Estimated by a model fitted to DFT

surrogate r²SCAN+rVV10 predicts that TiSi(110) covered by Cu(001) (remark: this method has passed no lab check, and failed one on pairs that react) has a work of interfacial separation per unit area of 2.95 J m-2.
surrogate r²SCAN+rVV10 gives the cubic TbHg(111)/6H SiC(0001)A interface (remark: this method failed a lab check: work of separation) an interface separation energy of 3.62 J m-2.
surrogate r²SCAN+rVV10 gives the cubic CsBr(110)/trigonal GeO2(01-11) interface an interface separation energy of 0.74 J m-2.
surrogate r²SCAN+rVV10 gives the α-Al(111)/rhombohedral SbI3(10-11) interface (remark: this method failed a lab check: work of separation) an interface separation energy of 0.72 J m-2.
surrogate r²SCAN+rVV10 predicts that Pm-3m Ti3AlN(110) on Fm-3m NaCl(100) (remark: this method failed a lab check: work of separation) has an interface separation energy of 0.96 J m-2.
surrogate r²SCAN+rVV10 predicts that Cmc21 BaMgF4(010) on P-421m BaTe3(100) has an interface separation energy of 0.22 J m-2.
surrogate r²SCAN+rVV10 predicts that B-terminated AlB2(0001) covered by RuAl(110) (remark: this method has passed no lab check, and failed one on pairs that react) has a work of interfacial separation per unit area of 4.13 J m-2.
surrogate r²SCAN+rVV10 gives the orthorhombic Ni3B(010)/cubic FeCo(110) interface an interface separation energy of 4.41 J m-2.
surrogate r²SCAN+rVV10 predicts that the cubic Mo3Ge(100)/cubic CsPbBr3(110) interface (remark: this method failed a lab check: work of separation) has an interface separation energy of 1.17 J m-2.
surrogate r²SCAN+rVV10 predicts that the fcc Au(100)/monoclinic CuAl(10-1) interface has an interface separation energy of 2.88 J m-2.
surrogate r²SCAN+rVV10 gives B-terminated NbB2(0001) covered by Pb(111) (remark: this method has passed no lab check, and failed one on pairs that react) a work of interfacial separation per unit area of 1.66 J m-2.
surrogate r²SCAN+rVV10 predicts that the β-WP2(010)/tetragonal CuAu(101) interface has an interface separation energy of 1.75 J m-2.
surrogate r²SCAN+rVV10 predicts that Im-3m Nb(110) on I4/mcm Pt3Ge(211) has an interface separation energy of 4.73 J m-2.
surrogate r²SCAN+rVV10 gives the hexagonal YB2(10-11)/cubic LaRu2(111) interface an interface separation energy of 2.9 J m-2.
surrogate r²SCAN+rVV10 predicts that the hexagonal MoTe2(0001)/cubic BAs(111)A interface has an interface separation energy of 0.3 J m-2.
surrogate r²SCAN+rVV10 predicts that the fcc Pt(100)/tetragonal Zr3Te(100) interface has an interface separation energy of 4.78 J m-2.
surrogate r²SCAN+rVV10 gives the hexagonal Pm(0001)/cubic TmAu(111) interface an interface separation energy of 2.34 J m-2.
surrogate r²SCAN+rVV10 predicts that the tetragonal NbP(001)/cubic SiC2N4(100) interface (remark: this method failed a lab check: work of separation) has an interface separation energy of 2.51 J m-2.
surrogate r²SCAN+rVV10 predicts that the MAX-phase Ti2GaN(0001)/trigonal ThCu2P2(0001) interface (remark: this method failed a lab check: work of separation) has an interface separation energy of 3.29 J m-2.
surrogate r²SCAN+rVV10 predicts that the sillenite Bi12SiO20(100)/tetragonal K2PtCl4(001) interface has an interface separation energy of 0.6 J m-2.
surrogate r²SCAN+rVV10 predicts that MgCO3(10−14) covered by Sr(001) (remark: this method failed a lab check: a work of adhesion's change between two substrates) has a work of interfacial separation per unit area of 0.63 J m-2.
surrogate r²SCAN+rVV10 gives the hexagonal CrSb(10-10)/hexagonal TaB2(0001) interface an interface separation energy of 3.27 J m-2.
surrogate r²SCAN+rVV10 gives Fm-3m CaSe(100) on F-43m GaSb(100) an interface separation energy of 0.69 J m-2.
surrogate r²SCAN+rVV10 gives the rhombohedral NaTmS2(10-14)/orthorhombic LiC(011) interface an interface separation energy of 0.53 J m-2.
surrogate r²SCAN+rVV10 predicts that the AlB2-type ThNi2(0001)/trigonal SrMg2N2(10-11) interface (remark: this method failed a lab check: work of separation) has an interface separation energy of 1.9 J m-2.
surrogate r²SCAN+rVV10 gives the tetragonal Ta2Si(101)/tetragonal Hf3Ge2(111) interface an interface separation energy of 3.6 J m-2.
surrogate r²SCAN+rVV10 gives the cubic PtAl(111)/SiO2(001) (P41212) interface (remark: this method failed a lab check: work of separation) an interface separation energy of 2.05 J m-2.
surrogate r²SCAN+rVV10 gives the cubic YIr2(100)/β′-NbRu(111) interface an interface separation energy of 4.63 J m-2.
surrogate r²SCAN+rVV10 gives the cubic SrS(100)/rhombohedral KNdTe2(10-11) interface an interface separation energy of 0.32 J m-2.
surrogate r²SCAN+rVV10 gives the fcc Au(111)/cubic BN(110) interface (remark: this method failed a lab check: work of separation) an interface separation energy of 0.59 J m-2.
surrogate r²SCAN+rVV10 predicts that YAlO3(010) covered by CuAu(101) (remark: this method failed a lab check: a work of adhesion's change between two substrates) has a work of interfacial separation per unit area of 1.64 J m-2.
surrogate r²SCAN+rVV10 gives the cubic YH2(110)/tetragonal PdS(101) interface (remark: this method failed a lab check: work of separation) an interface separation energy of 2.85 J m-2.